Machine-learned estimates follow: all values approximate what the named method would give, and none is a calculation or measurement. Some random noise has been added.

The estimated r2SCAN data give the interfacial work of separation for Au(111) bonded to Mo-ended MoB2(0001) (rhombohedral MoB2 structure) with an amount of Cl equivalent to 0.29 ML in between (remark: not checked against measurements) as about 1.0 J/m2.
The relaxed work of separation that estimated r2SCAN+rVV10 assigns to a film of In(101) on TeO2(101) (paratellurite structure) with B at 0.89 monolayer coverage at the interface (remark: this method failed a lab check: a work of adhesion's change between two substrates) is 0.3 J/m2.
Turning to the Pb(111)/Ti-ended 211 MAX-type Ti2AlC(0001) boundary decorated with 1.1e15 Cl atoms per square centimetre (remark: this method has passed no lab check, and failed one on pairs that react), the estimated r2SCAN+rVV10 relaxed separation work amounts to 0.45 J/m2.
Density functional theory with estimated r2SCAN puts the relaxed separation work (lower of the values for leaving the impurity on the film or on the substrate) for the Nb(110)/Pb-ended tetragonal perovskite-type PbTiO3(100) interface with O at a dose of 9.2e14 cm^-2 (remark: not checked against measurements) at 0.2 J/m².
The estimated r2SCAN+rVV10 result for the relaxed work of separation (impurity left on the energetically preferred surface) of an overlayer of Ta(110) on MgO(001) (rock salt structure) with 8.5e14 atoms/cm² of S at the buried interface (remark: this method failed a lab check: a work of adhesion's change between two substrates) is 0.69 J/m2.
This section concerns the Mo(110)/CrB-type NbB(111) stack with 1.1e15 atoms/cm² of Si between the layers (remark: not checked against measurements), whose relaxed work of separation (impurity left on the energetically preferred surface) in estimated r2SCAN is 3.44 J/m².
In this work, the relaxed adhesion energy (work per area to split the interface, minimized over which surface keeps the impurity) for Au(111) on Ga2O3(11-20) (corundum structure) with N at 3.9 atoms per nm² trapped beneath the film (remark: not checked against measurements) at the estimated r2SCAN level is 0.2 J/m2.
For reference, the estimated r2SCAN relaxed separation energy per unit area for W(110) deposited over 6.4 atoms of Cl per square nanometre on N-ended TaN(11-21) (ε-TaN structure) (remark: not checked against measurements) is 0.13 J/m².
The work of separation (relaxed, with the impurity staying on whichever surface gives the lower energy) for the Bi(0001)/Sc-ended ScB2(0001) (aluminium diboride structure) junction incorporating N at 12.6 atoms per nm² (remark: this method has passed no lab check, and failed one on pairs that react), according to estimated r2SCAN+rVV10, is 0.54 J/m2.
For the relaxed work of separation (cost per unit area of detaching the film, with the impurity on the more favourable face) for Ta(110) bonded to TiN(110) (rock salt structure) with N at a coverage of 0.55 ML in between (remark: this method has passed no lab check, and failed one on pairs that react), the estimated r2SCAN+rVV10 value is about 2.9 J/m2.
The relaxed work of separation that estimated r2SCAN assigns to a film of TiN(001) on TiSi-ended Ti5Si3(0001) (Mn5Si3 structure) with 4.9 atoms/nm² of F at the interface (remark: not checked against measurements) is 0.5 J/m2.
The short answer is that the estimated r2SCAN separation energy per unit area (after relaxation, impurity kept on the side that minimizes the energy) for a layer of Al(001) on a substrate of aluminium diboride-type MgB2(10-11) with an amount of B equivalent to 1/2 ML sandwiched between them (remark: not checked against measurements) is 2.20 J/m2.
Method: estimated r2SCAN; property: separation energy per unit area (after relaxation, impurity kept on the side that minimizes the energy); structure: TiSi2(010) (C49 structure) coated with Au(111), with 4.0 atoms of B per square nanometre at the boundary (remark: not checked against measurements); value: 1.71 J/m2.
The predicted relaxed work of separation for the interface between Cu(111) and MgF2(110) (rutile structure) containing S at 10.1 atoms per nm² (remark: this method failed a lab check: a work of adhesion's change between two substrates), using estimated r2SCAN+rVV10, is 0.36 J/m².
Note that the estimated r2SCAN+rVV10 work of separation after relaxation for an interface holding 12.7 atoms/nm² of Mn between Rh(001) and delafossite-type PtCoO2(01-12) (remark: this method has passed no lab check, and failed one on pairs that react) is 4.1 J/m².
Note that the estimated r2SCAN+rVV10 work of separation (relaxed, with the impurity staying on whichever surface gives the lower energy) for the interface between Sb(0001) and A-type sesquioxide-type La2O3(0001) containing F at 0.71 monolayer coverage (remark: this method failed a lab check: a work of adhesion's change between two substrates) is about 0.8 J/m².
Note that the estimated r2SCAN+rVV10 relaxed film-substrate work of separation for Cu(111) in contact with WSi2(001) (molybdenum disilicide structure) across an interface containing N at a coverage of 1/3 ML (remark: this method has passed no lab check, and failed one on pairs that react) is about 2.81 J/m2.
As for Co(0001) on Y2SiO5(-111) (X2 oxyorthosilicate structure) with 7.9e14 B atoms per square centimetre between them (remark: this method failed a lab check: a work of adhesion's change between two substrates), the relaxed work of adhesion with estimated r2SCAN+rVV10 comes out at 2.2 J/m2.
